Neural-network predictions for possibly hypothetical materials (not first-principles results):

[ML-r2SCAN+rVV10] F-43m BP(110) on Pm-3m TbZn(110) (remark: this method failed a lab check): work of separation W_sep = 2.69 J m-2
[ML-r2SCAN with HSE06 band edges] La5Si3/ZnO (0001) Schottky junction (remark: this method failed a lab check): Schottky barrier height for electrons = -0.50 eV
[ML-r²SCAN] trigonal V7Co2 [P-3m1], (11-20)-oriented surface: WF = 4.63 eV
[ML-r2SCAN+U+rVV10] PuMg5TlV2Cl18 [R3]: hole mass = 28.5 m_e